| Compound | Symmetry | Case | Theory | Remark | Ionization potential [eV] |
|---|---|---|---|---|---|
| Nd2OS2 | P21/c | (001) surface, from the bulk band edges | ML-HSE06 | 4f levels left out | 6.44 |
| KBaF3 (100) | Pm-3m | from the bulk band edges | ML-r2SCAN | - | 6.32 |
| Gd2Hf2O7 | C2/m | (101) surface, from the bulk band edges | ML-r2SCAN | - | 6.67 |
| AgSbS2 (silver antimony sulfide) | C2/c | (010) face, from the bulk band edges | ML-HSE06 | - | 5.84 |
| Ca2(Se2O5)(SeO3) | P-1 | (010) face, from the bulk band edges | ML-HSE06 | - | 7.33 |
| LiTa2O4N (201) | Cm | from the bulk band edges | ML-HSE06 | - | 7.57 |
| Sr2GdRuO6 (210) | I4/m | from the bulk band edges | ML-HSE06 | - | 6.23 |
| CH5BN2S (110) | Pnma | from the bulk band edges | ML-r2SCAN | - | 5.80 |
| Sr3Ca3Cd2O8 (221) | Pm-3m | from the bulk band edges | ML-r2SCAN | - | 3.29 |
| ScWO4 (010) | Cmmm | from the bulk band edges | ML-r2SCAN+U | - | 6.09 |
| B6H8Cl2Se4Pb2 (010) | P2_1/c | from the bulk band edges | ML-r2SCAN+rVV10 | - | 5.82 |
| SrCaLaSbO6 | Pm | (11-1) surface, from the bulk band edges | ML-HSE06 | - | 6.10 |
| Mg3CoFeS5 (1-20) | P1 | from the bulk band edges | ML-r2SCAN+rVV10 | - | 5.18 |
| RbLiCl2 (130) | Cmcm | from the bulk band edges | ML-HSE06 | - | 7.16 |
| AlCd2(PO4)2 (001) | P-1 | from the bulk band edges | ML-HSE06 | - | 7.01 |
| BaMn3Cu2Ge2Sb3O19 (20-1) | Pm | from the bulk band edges | ML-r2SCAN | - | 5.83 |